Estimates for ideal, clean interfaces

Calculations on TbTe (100) (Fm-3m) grown on ScGe (111) (Cmcm) with estimated r²SCAN+rVV10 yield an interfacial work of separation of 1.04 J m-2.
With estimated r²SCAN+rVV10, we obtain for W (100) (Im-3m) grown on Zr3GeO8 (001) (I-42m) (remark: this method failed a lab check: work of separation) an interfacial work of separation of 3.07 J m-2.
Calculations on BaNb4O6 (001) (P4/mmm) grown on KN3 (001) (I4/mcm) with estimated r²SCAN+rVV10 (remark: this method failed a lab check: work of separation) yield an interfacial work of separation of 0.86 J m-2.
Calculations on YbPd (111) (Pm-3m) grown on Nb (110) (Im-3m) with estimated r²SCAN+rVV10 yield an interfacial work of separation of 3.12 J m-2.
Calculations on Zr3Al3C5 (0001) (P63/mmc) grown on ThGe (100) (Fm-3m) with estimated r²SCAN+rVV10 yield an interfacial work of separation of 2.04 J m-2.
With estimated r²SCAN+rVV10, we obtain for NdHg (110) (Pm-3m) grown on SiO2 (001) (I-42d) (remark: this method failed a lab check: work of separation) an interfacial work of separation of 2.26 J m-2.
With estimated r²SCAN+rVV10, we obtain for R-3m PdCoO2(01-12) on P63/mmc Zr(10-11) an interfacial work of separation of 4.49 J m-2.
With estimated r²SCAN+rVV10, we obtain for Hf (10-10) (P63/mmc) grown on TiPtSn (100) (F-43m) (remark: this method failed a lab check: work of separation) an interfacial work of separation of 3.39 J m-2.
With estimated r²SCAN+rVV10, we obtain for FeRh (100) (Pm-3m) grown on GeTe (11-20) (R3m) (remark: this method failed a lab check: work of separation) an interfacial work of separation of 2.4 J m-2.
Calculations on CaAgP (10-10) (P-62m) grown on SrCuAs (11-20) (P63/mmc) with estimated r²SCAN+rVV10 yield an interfacial work of separation of 1.89 J m-2.
Calculations on AgCoO2 (0001) (P63/mmc) grown on ScAlN2 (110) (Pmc21) [wurtzite (10-10)] with estimated r²SCAN+rVV10 yield an interfacial work of separation of 1.98 J m-2.
Calculations on Ta5Si3 (110) (I4/mcm) grown on AgAlTe2 (110) (I-42d) with estimated r²SCAN+rVV10 (remark: this method failed a lab check: work of separation) yield an interfacial work of separation of 2.17 J m-2.
Calculations on Nb3Te (100) (Pm-3n) grown on Ca2PI (0001) (R-3m) with estimated r²SCAN+rVV10 (remark: this method failed a lab check: work of separation) yield an interfacial work of separation of 0.42 J m-2.
Calculations on MgV2O6 (001) (C2/m) grown on Ca2Ge (001) (Pnma) with estimated r²SCAN+rVV10 yield an interfacial work of separation of 1.61 J m-2.
With estimated r²SCAN+rVV10, we obtain for Pm-3m TiIr3(100) on C2/m Hf2Te(100) an interfacial work of separation of 3.76 J m-2.
With estimated r²SCAN+rVV10, we obtain for Pd (100) (Fm-3m) grown on BeS (110) (F-43m) (remark: this method failed a lab check: work of separation) an interfacial work of separation of 1.52 J m-2.
With estimated r²SCAN+rVV10, we obtain for Co2B (101) (I4/mcm) grown on PrPt2 (110) (Fd-3m) an interfacial work of separation of 3.5 J m-2.
With estimated r²SCAN+rVV10, we obtain for Co2B (110) (I4/mcm) grown on La2O2S (0001) (P-3m1) (remark: this method failed a lab check: work of separation) an interfacial work of separation of 2.08 J m-2.
Calculations on Cr (111) (Im-3m) grown on TaO2 (110) (P42/mnm) with estimated r²SCAN+rVV10 yield an interfacial work of separation of 2.64 J m-2.
Calculations on P63/mmc Be(0001) on Pmmn TaNi3(100) with estimated r²SCAN+rVV10 yield an interfacial work of separation of 4.4 J m-2.
Calculations on CoSi (100) (P213) grown on Dy (0001) (P63/mmc) with estimated r²SCAN+rVV10 yield an interfacial work of separation of 3.62 J m-2.
With estimated r²SCAN+rVV10, we obtain for Cmcm LaRh(001) on Pm-3n V3Ge(111) an interfacial work of separation of 3.16 J m-2.
With estimated r²SCAN+rVV10, we obtain for Rh (110) (Fm-3m) grown on LaNi2 (100) (Fd-3m) an interfacial work of separation of 4.32 J m-2.
With estimated r²SCAN+rVV10, we obtain for Os(0001) on NiSi2(111) (fluorite structure) (remark: this method has passed no lab check, and failed one on pairs that react) an interfacial work of separation of 4.16 J m-2.
With estimated r²SCAN+rVV10, we obtain for I4/mcm Ta2Ni(211) on Pnnm CaCl2(110) (remark: this method failed a lab check: work of separation) an interfacial work of separation of 0.77 J m-2.
Calculations on Pt6Si5 (001) (P21/m) grown on PbBr2 (001) (Pnma) with estimated r²SCAN+rVV10 (remark: this method failed a lab check: work of separation) yield an interfacial work of separation of 0.73 J m-2.
Calculations on Mo5Si3 (100) (I4/mcm) grown on TaGe2 (10-10) (P6222) with estimated r²SCAN+rVV10 yield an interfacial work of separation of 4 J m-2.
Calculations on Co2MnGe (110) (Fm-3m) grown on Ti (0001) (P63/mmc) with estimated r²SCAN+rVV10 yield an interfacial work of separation of 4.93 J m-2.
Calculations on R-3m RbHoO2(10-11) on F-43m ZnSe(110) with estimated r²SCAN+rVV10 yield an interfacial work of separation of 0.76 J m-2.
With estimated r²SCAN+rVV10, we obtain for Fm-3m Cs2TeBr6(111) on P41212 TeO2(110) an interfacial work of separation of 0.2 J m-2.
Calculations on CuAl2 (211) (I4/mcm) grown on Ba3In2O6 (001) (I4/mmm) with estimated r²SCAN+rVV10 (remark: this method failed a lab check: work of separation) yield an interfacial work of separation of 1.85 J m-2.
Calculations on ZnV2O6 (001) (C2/m) grown on La4Ti3O12 (0001) (R-3) with estimated r²SCAN+rVV10 yield an interfacial work of separation of 0.44 J m-2.